Estimated by a model fitted to DFT

formula, space group, case, method, remark, result
3C-silicon carbide, -, B–K complex (B_{Si}–K_{i}), surrogate HSE, -, "binding energy (p-type limit, EF = Ev, positive = bound) 0.62 eV"
Al2O3 (aluminum oxide), R-3c, "migration of the P interstitial, corundum, q = +1", ML-predicted r²SCAN, -, migration barrier 1.94 eV
monoclinic zirconium dioxide, -, Mg–Mn complex (Mg_{Zr}–Mn_{i}), ML-estimated HSE, shallow levels aren't counted, transition level ε(+2/+3) measured from the VBM 0.15 eV
2H-tungsten diselenide, P6_3/mmc, Se–Li complex (Se_{W}–Li_{i}), ML-predicted HSE, shallow levels aren't counted, transition level ε(−1/0) measured down from the CBM 0.6 eV
diamond cubic Si, Fd-3m, interstitial Cr next to interstitial Li, estimated HSE, shallow levels aren't counted, transition level ε(+1/+2) measured from the VBM 0.63 eV
beta-silicon nitride, P6_3/m, Lu–Se complex (Lu_{Si}–Se_{N}), ML-estimated HSE, -, "binding energy ((Lu_{Si}–Se_{N})⁰ from Lu_{Si}⁻¹ + Se_{N}⁺¹, positive = bound) 0.74 eV"
cubic diamond (carbon), -, Ge–Na complex (Ge_{C}–Na_{C}), surrogate HSE, -, "binding energy ((Ge_{C}–Na_{C})⁻² from Ge_{C}⁰ + Na_{C}⁻², positive = bound) 0.86 eV"
ordered Hf0.5Zr0.5O2, Pc, "Ba–Se complex (Ba_{Zr}–Se_{O}), compositionally ordered alloy", surrogate HSE, -, "binding energy ((Ba_{Zr}–Se_{O})⁻² from Ba_{Zr}⁻² + Se_{O}⁰, positive = bound) 0.45 eV"
GaAs (gallium arsenide), F-43m, "vacancy-mediated Cl diffusion on the As sublattice, zinc-blende, q = -1", ML-HSE, -, migration barrier 2.77 eV
anatase (titanium dioxide), -, Y–Mn complex (Y_{Ti}–Mn_{i}), surrogate HSE, -, "binding energy ((Y_{Ti}–Mn_{i})⁰ from Y_{Ti}⁻¹ + Mn_{i}⁺¹, positive = bound) 0.22 eV"
α-quartz SiO2, P3221, interstitial H next to interstitial K, ML-estimated HSE, shallow levels aren't counted, transition level ε(0/+2) measured from the VBM 3.71 eV
diamond-cubic Ge, Fd-3m, Zn on Ge's site next to a vacancy of Ge, ML-predicted HSE, -, "binding energy (p-type limit, EF = Ev, positive = bound) 1.34 eV"
AlAs (aluminum arsenide), F-43m, "migration of the P interstitial, zinc-blende, q = 0", ML-estimated r²SCAN, -, migration barrier 0.99 eV
zinc-blende InP, F-43m, O on P's site next to interstitial Ni, ML-estimated HSE, -, "binding energy (EF = Ev + Eg/2, positive = bound) 0.44 eV"
BN (boron nitride), F-43m, "migration of the Pt interstitial, zinc-blende, q = +2", ML-predicted r²SCAN, -, migration barrier 2.42 eV
ZnTe (zinc telluride), F-43m, Cl–Mg complex (Cl_{Te}–Mg_{Zn}), estimated HSE, shallow levels aren't counted, transition level ε(−1/+1) measured from the VBM 1.75 eV
hafnon (hafnium silicate), -, Ga–Si complex (Ga_{Si}–Si_{Hf}), ML-estimated HSE, -, "binding energy ((Ga_{Si}–Si_{Hf})⁺¹ from Ga_{Si}⁰ + Si_{Hf}⁺¹, positive = bound) 1.06 eV"
zinc-blende CdTe, F-43m, Br on Te's site next to W on Cd's site, surrogate HSE, shallow levels aren't counted, transition level ε(+1/+2) measured from the VBM 0.57 eV
CaF2, Fm-3m, Si on F's site next to Sn on Ca's site, estimated HSE, shallow levels aren't counted, transition level ε(0/+1) measured from the VBM 5.32 eV
monoclinic hafnia, -, Lu–N complex (Lu_{Hf}–N_{i}), surrogate HSE, shallow levels aren't counted, transition level ε(+1/+2) measured down from the CBM 4.44 eV
InGaZnO4 (IGZO), P2/m, "Na–Sb complex (Na_{In}–Sb_{In}), compositionally ordered alloy", estimated HSE, shallow levels aren't counted, transition level ε(0/+1) measured from the VBM 0.38 eV
Rh (rhodium metal), Fm-3m, "vacancy-mediated Ca diffusion on the Rh sublattice, fcc", estimated r²SCAN, -, migration barrier 1.98 eV
bixbyite yttria, -, N–K complex (N_{O}–K_{i}), ML-estimated HSE, shallow levels aren't counted, transition level ε(+1/+3) measured from the VBM 1.52 eV
monoclinic gallium(III) oxide, -, C–Ge complex (C_{O}–Ge_{Ga}), surrogate HSE, -, "binding energy (neutral defects, positive = bound) 1.39 eV"